Estimates, from a fitted model

ML-estimated forbidden gap [electronvolts]:
Cs2CdSn3Se4.8S3.2, 2.22
Na0.05Rb0.95S4Zr1.86, 1.80
Rb2Zn3Pb2S8, 1.99
P21/c Te0.6Ti0.4O2, 3.25
CuPb0.77Si0.23Se2, 1.15
KRb2YAgF7, 5.50
FO, 5.01
MnFe3Co3S8, 0.43